Estimates, from a fitted model

Columns: ML-estimated energy gap [eV]; ML-estimated Debye temperature θ_D [kelvins]; ML-estimated optical dielectric constant; ML-estimated enthalpy of formation [eV atom⁻¹]
Y2Cd3Ge3O12: 3.86 395 3.56 -2.33
GeSe0.9S0.1: 1.21 225 13.4 -0.28
K2Ga2Sb2S9: 2.39 211 5.1 -0.79
NaGaSnS4: 2.78 211 4.56 -0.87
LiSiB14: 2.30 1199 7.4 -0.21
Ba2AsSbS5 (Cmc21, #36): 1.98 219 6.1 -1.25
Cs0.06K0.94Br: 7.11 163 2.33 -2.04
Lu2Te3: 1.22 184 9.1 -1.47
K3AgO: 1.87 199 3.92 -0.70
H1.8F0.2: 12.20 178 1.83 -0.15
SrLi4Sc0.5B1.5O6: 6.00 558 2.80 -2.76
AlBi2Se4Br: 1.14 174 10.2 -0.63
Ga0.4Sb1.6Se0.3: 0.57 210 17.7 -0.21
NbAgSe1.98S0.02O7: 3.07 333 4.62 -1.43
Sr3S4: 2.61 287 4.84 -2.05
KHf2BiO6: 3.42 402 4.65 -2.87
GaP2Br9: 3.16 121 3.98 -0.63
Ag0.9Cu2.1PS4 (Pmn21): 2.42 293 7.0 -0.36
SrRu1.7Mo0.3O6: 0.56 336 6.6 -1.73
AgBi0.75CdAs0.25S3 (C2/c, #15): 1.67 189 8.1 -0.38
Ba0.09Sr1.91ZnWO6: 3.65 365 4.24 -2.72
Ga0.26Al0.74As0.8Sb0.2: 1.70 349 9.3 -0.48
Cu2GdAsO6 (Pnma, #62): 2.76 355 3.87 -1.89
In0.99Cd0.01Sb0.99Te0.01: 0.29 202 15.2 -0.14